Surrogate-model predictions

estimated r2SCAN+rVV10 predicts that bcc radium(110) grown on cubic ZrMo₂(100) has a work of separation of 1.75 J/m². estimated r2SCAN+rVV10 predicts that hexagonal zinc(101̄0) grown on titanium dioxide (101) (I4₁/amd) (remark: this method failed a lab check: work of separation) has a work of separation of 0.53 J/m². estimated r2SCAN+rVV10 predicts that hexagonal ruthenium(0001) grown on tetragonal Ir₃Si(110) has a work of separation of 5.5 J/m². estimated r2SCAN+rVV10 predicts that cubic FeCo(110) grown on cubic ruthenium monosilicide (100) (remark: this method failed a lab check: work of separation) has a work of separation of 3.73 J/m². estimated r2SCAN+rVV10 predicts that hexagonal beryllium(0001) grown on orthorhombic V₂MoO₈(010) (remark: this method failed a lab check: work of separation) has a work of separation of 2.64 J/m². estimated r2SCAN+rVV10 predicts that CsCl-type TbZn(111) grown on B2 TiTc(100) has a work of separation of 3.81 J/m². estimated r2SCAN+rVV10 predicts that orthorhombic silver copper sulfide (110) grown on cubic barium oxide (100) has a work of separation of 1.09 J/m². estimated r2SCAN+rVV10 gives tetragonal iron(II) fluoride (110) grown on cubic calcium oxide (100) a work of separation of 1.13 J/m². estimated r2SCAN+rVV10 predicts that monoclinic zirconium tritelluride (001) grown on cubic strontium sulfide (100) (remark: this method failed a lab check: work of separation) has a work of separation of 0.34 J/m². estimated r2SCAN+rVV10 gives AlB2-type yttrium disilicide (101̄0) grown on hexagonal niobium diboride (0001) a work of separation of 3.95 J/m². estimated r2SCAN+rVV10 predicts that Pmmn Ag3Sn(001) on Fm-3m Rh(110) has a work of separation of 3.22 J/m². estimated r2SCAN+rVV10 gives fcc aluminum(110) grown on fcc nickel(110) a work of separation of 4.51 J/m². estimated r2SCAN+rVV10 predicts that R-3m B6P(10-11) on Fm-3m K2Pt(110) has a work of separation of 2.12 J/m². estimated r2SCAN+rVV10 predicts that fcc nickel(111) grown on tetragonal lanthanum oxytelluride (101) (remark: this method failed a lab check: work of separation) has a work of separation of 0.92 J/m². estimated r2SCAN+rVV10 predicts that R-3 La4Ti3O12(0001) on P42/mnm MgF2(101) has a work of separation of 0.79 J/m². estimated r2SCAN+rVV10 predicts that vanadium(110) on a Sn-terminated orthorhombic perovskite-type calcium stannate (010) substrate (remark: this method failed a lab check: a work of adhesion's change between two substrates) has a work of separation of 4.72 J/m². estimated r2SCAN+rVV10 predicts that P63/mmc MoS2(0001) on P63/mmc GaS(0001) has a work of separation of 0.29 J/m². estimated r2SCAN+rVV10 predicts that cubic iron(110) grown on cubic cadmium selenide (100) (remark: this method failed a lab check: work of separation) has a work of separation of 1.91 J/m². estimated r2SCAN+rVV10 predicts that P63/mcm Nb5N6(0001) on P-31m SrSb2O6(11-20) (remark: this method failed a lab check: work of separation) has a work of separation of 3.12 J/m². estimated r2SCAN+rVV10 predicts that rhombohedral SnSb₂Te₄(0001) grown on orthorhombic bismuth oxysulfide (110) has a work of separation of 0.27 J/m². estimated r2SCAN+rVV10 gives I41/amd Mo2N(001) on P63/mmc Hf(10-11) a work of separation of 4.55 J/m². estimated r2SCAN+rVV10 gives Fm-3m Ni(111) on Fddd TiSi2(010) a work of separation of 3.92 J/m². estimated r2SCAN+rVV10 predicts that P6322 Ni3N(11-21) on Pnnm CuSe2(010) has a work of separation of 1.88 J/m². estimated r2SCAN+rVV10 gives Fm-3m TiN(100) on I41/amd TbPO4(110) (remark: this method failed a lab check: work of separation) a work of separation of 0.99 J/m².